# Estimates from a network trained on simulations for known or invented materials (not first-principles results)

When Nd3HgGeSb3Te4 (space group P2, #3) is calculated with ML-r2SCAN (remark: 4f levels left out), the estimated bandgap energy is 0.00 eV.